Every entry in this file is a machine-learned estimate of what the listed functional would return, not a calculated or measured result. Some random noise has been added.

For the binding energy of the complex (energy released on pairing) for neutral defects for the Pd-Zn pair (Pd_i–Zn_i) in zinc-blende SiGe (ordered alloy), the ML-predicted HSE06 hybrid DFT value is 0.87 eV.
For the Nb<sub>i</sub>–Al<sub>i</sub> complex in diamond cubic Si, the ML-predicted HSE06 hybrid DFT E<sub>bind</sub> for neutral pair from neutral constituents (energy cost of separating the pair) is 1.5 eV.
For the work of separation (relaxed, with the impurity staying on whichever surface gives the lower energy) for the Ni(111)/polar orthorhombic hafnia-type ZrO2(100) boundary decorated with boron at 1/3 monolayer coverage (remark: this method failed a lab check: a work of adhesion's change between two substrates), the ML-predicted r2SCAN+rVV10 value is 1.8 J m-2.
This section concerns substitutional tin where Nb (bcc) meets Ge(100) (remark: an idealized interface), whose segregation energy per dopant atom in ML-predicted r2SCAN meta-GGA is -0.5 eV.
The ML-predicted HSE06 hybrid DFT prediction for the binding energy (neutral pair from neutral constituents, positive if bound) of the Y-Cd pair (Y_Ge–Cd_Ge) in diamond-cubic Ge (Fd-3m) is 1.2 eV.
ML-predicted HSE06 hybrid DFT predicts the Eb (energy released on pairing) for neutral defects for Pt(i)-La(Si) in zinc blende SiGe (F-43m, chemically ordered alloy) to be about 2.1 eV.
The entry for zirconium at an interstitial site at the boundary between Si(110) and a film of V (bcc) (remark: an idealized interface) records the ML-predicted r2SCAN meta-GGA interfacial dopant segregation energy as about -3.2 eV.
The ML-predicted r2SCAN meta-GGA number for the best-site segregation energy (interface minus semiconductor interior) of substitutional gallium placed at the a-Mg0.8Al0.2O1.1-on-Si(100) interface (remark: an idealized interface; a learned potential made the glass) is 0.4 eV.
System: an interface holding nitrogen at 0.53 monolayer coverage between Ag(111) and Pd2Si(11-21) (remark: not checked against measurements); functional: ML-predicted r2SCAN meta-GGA; film-substrate work of separation (including relaxation, with the impurity remaining on the surface where it is more stable): about 0.76 J m-2.
